Estimates for ideal, clean interfaces

TiAl(101) on BaWO4(101); ML-predicted r²SCAN+rVV10 (remark: this method failed a lab check: a work of adhesion's change between two substrates); work of separation: 0.66 J/m²
cubic ZrC(100) deposited on tetragonal NiF2(100); ML-predicted r²SCAN+rVV10 (remark: this method failed a lab check: work of separation); work of separation: 0.94 J/m²
fcc Cu(110) deposited on tetragonal InBi(102); ML-predicted r²SCAN+rVV10; work of separation: 1.69 J/m²
cubic BaSnO3(110) deposited on cubic Li2AgSb(110); ML-predicted r²SCAN+rVV10; work of separation: 1.35 J/m²